Compound & Space group & Method & Interband ε$_2$ at 0.5 eV \\
\hline
Ce$_6$BiAs$_2$Te$_3$ & No. 12 & ML-r2SCAN+rVV10 & 23.5 \\